{"formula": "amorphous Mg21Te50Se29", "xc": "ML-r2SCAN+rVV10", "remark": "a learned potential made the glass", "density [g/cm³]": 4.98}
{"formula": "rhombohedral Mg₆Zn₆Cu₆Ag", "sg": "R3̄, No. 148", "case": "neutral missing zinc atom, Zn-rich conditions", "xc": "ML-r2SCAN", "defect formation energy [eV]": 0.79}
{"formula": "tetragonal BaLa₂ZnO₅", "sg": "I4/mcm, No. 140", "case": "copper incorporated on the zinc sublattice, growth conditions giving the lowest defect formation energy", "xc": "ML-r2SCAN with HSE06 band edges", "remark": "further charges may be stable", "formation energy with Fermi level in mid gap [eV]": 0.08}
{"formula": "Sc2GeTe4", "sg": "Fd-3m", "case": "Cr on Sc's site", "xc": "ML-r2SCAN+rVV10 with HSE06 band edges", "remark": "further charges may be stable", "transition level above valence band (0/-1) [eV]": 0.32}
{"formula": "ScAuSn (110) (F4̄3m) on a MgWO₄ (111̄) (P2/c) substrate, coincidence cell 3", "xc": "ML-r2SCAN+rVV10 with HSE06 band edges", "valence offset (film less substrate) [eV]": 4.39}
{"formula": "Ca6Th3In2N8", "sg": "R-3", "xc": "ML-r2SCAN", "energy of formation [eV per atom]": -1.31}
{"formula": "rhombohedral Ni₂ZrO₄", "sg": "R3̄, No. 148", "xc": "ML-r2SCAN", "estimated band gap [eV]": 2.31}
{"formula": "triclinic CsSr₆Si₆BiPd₂Pb", "sg": "P1̄, No. 2", "xc": "ML-r2SCAN", "energy of formation [eV per atom]": -0.63}
{"formula": "LaPd4Zn", "sg": "P-6m2", "xc": "ML-r2SCAN", "energy of formation [eV per atom]": -0.72}
{"formula": "MgI₂ (0001) (P3̄m1) on a Cu₂O (110) (Pn3̄m) substrate, coincidence cell 2", "xc": "ML-r2SCAN+rVV10 with HSE06 band edges", "valence offset (film less substrate) [eV]": -2.56}
{"formula": "a-Ge₄₇As₂₉Se₂₄", "xc": "ML-r2SCAN+rVV10", "remark": "a learned potential made the glass", "Young's modulus [GPa]": 42.9}
{"formula": "a-SiO₂-Al₂O₃-La₂O₃ (molar ratio 87:9.6:3.4)", "xc": "ML-HSE06", "remark": "a learned potential made the glass", "estimated gap with tail states [eV]": 5.83}